Output of a DFT surrogate (not calculations):

Within ML-r2SCAN, the (10-2) surface of Sr3RhCu (P21/m) is found to have a γ_surf of 0.44 J m⁻².
P4mm PbTiO3(210) on I-42d CuAlSe2(101) was studied in ML-r2SCAN+rVV10 with HSE06 band edges, where its valence band offset ΔE_v (positive if lower in CuAlSe2) equals -1.65 eV.
Within ML-r2SCAN+rVV10, rhombohedral K2Pd3SnS6 (10-10) (R-3m) is found to have an IP of 4.66 eV.
a-(SiO2)0.85(HfO2)0.15 was studied in ML-r2SCAN+rVV10 (remark: a learned potential made the glass), where its E_form equals -3.06 eV atom⁻¹.
Within ML-r2SCAN+rVV10, In7Bi3 (Cmmm) is found to have a ΔE_f of 0.05 eV atom⁻¹.
triclinic Pr2H10C13Cl2O5 (P1) (300 K) was studied in ML-r2SCAN+rVV10, where its monoisotopic lattice thermal conductivity equals 1.90 W m-1 K-1.
hexagonal Gd3MgAlO7 (P63) was studied in ML-r2SCAN (remark: without LO-TO splitting), where its highest-frequency Γ mode without LO–TO splitting equals 796 cm-1.
Within ML-r2SCAN, monoclinic Ba2MgSnSe3S (Cm) is found to have a bulk modulus B_0 of 37.0 GPa.